| crystal | method | remark | result |
|---|---|---|---|
| GaAs$_{0.9375}$P$_{0.0625}$/GaAs$_{0.1875}$Sb$_{0.8125}$ heterojunction, pseudomorphic on AlAs$_{0.55}$Sb$_{0.45}$(001) | ML-HSE06+SOC | this method failed a lab check | band offset CBM(GaAs$_{0.1875}$Sb$_{0.8125}$) − CBM(GaAs$_{0.9375}$P$_{0.0625}$) 0.46 eV |
| AlAs$_{0.0625}$P$_{0.1875}$Sb$_{0.75}$/In$_{0.875}$Ga$_{0.125}$As heterojunction, pseudomorphic on ZnTe(001) | ML-HSE06+SOC | this method failed a lab check | band offset CBM(In$_{0.875}$Ga$_{0.125}$As) − CBM(AlAs$_{0.0625}$P$_{0.1875}$Sb$_{0.75}$) -1.12 eV |